According to ML-DFT-r2SCAN, crystalline Mo₃AlC₄/Al₂O₃ (remark: a learned potential made the glass) has a unrelaxed work of separation of 1.52 J/m².

At the ML-DFT-r2SCAN level, Li₄CdZnS₄ (101) in P-42m, #111 shows a surface energy of 0.52 J/m².